Estimates, from a fitted model

# ML-estimated characteristic Debye temperature [K]; ML-estimated formation enthalpy [eV atom⁻¹]; ML-estimated thermal conductivity κ [W/(cm K)]; ML-estimated shear modulus [GPa]; ML-estimated modulus of compression [GPa]
Ta2V3.41Si0.59: 370, -0.25, 0.107, 90, 200
YbHgSb: 159, -0.70, 0.0133, 23, 51
SmGa2Rh2C: 297, -0.67, 0.121, 56, 150
GdMg3Pt2: 245, -0.80, 0.211, 36, 90
Co2LiAlGe2: 421, -0.35, 0.250, 61, 100
B4LaMg4: 556, -0.29, 0.364, 62, 90
AlCrFe1.7Co0.3: 505, -0.17, 0.083, 80, 170
TiNb2Sc: 243, -0.01, 0.176, 30, 100
In5Cl7: 144, -1.07, 0.0058, 6.6, 16
AlClH6S4 [C2/c]: 238, -0.56, 0.0145, 6.4, 11
Ta3Sb4.9Se2.1: 289, -0.43, 0.081, 67, 110
AlIO: 240, -2.20, 0.0402, 19, 29
Si2AgAs2: 285, -0.10, 0.0272, 32, 64
SbRh18C3F22: 252, -1.13, 0.0193, 24, 79
Al0.98O0.02: 431, -0.12, 1.78, 29, 78
TiGe: 473, -0.68, 0.078, 77, 130
Sn2IrRu: 248, -0.26, 0.128, 64, 160
LiS3: 289, -0.59, 0.0232, 13, 20
Sm2Ti2S7: 327, -1.87, 0.0084, 39, 80
BaPr2Se4: 219, -2.25, 0.0105, 28, 55
CuGe1.92Sn0.08P3: 421, -0.13, 0.077, 50, 90
SrRh: 199, -0.22, 0.307, 22, 55
YIr3 [R-3m]: 199, -0.56, 0.108, 54, 210
KRuI4: 106, -0.64, 0.0076, 5.6, 13
RbFe0.06Mn0.94P: 236, -0.59, 0.0394, 19, 27
BaNi2Sn2: 212, -0.49, 0.135, 25, 54
NbCa2Sn: 257, -0.41, 0.0234, 28, 52
Y5Si5O17: 565, -3.58, 0.062, 64, 150
ScNi2W: 313, -0.23, 0.241, 64, 170
Sr0.69Ba0.23Ru4Sb12.04: 264, -0.33, 0.0210, 51, 100
EuY12Os4: 206, -0.22, 0.0123, 27, 58
HfZn1.8B0.2: 307, -0.38, 0.138, 70, 120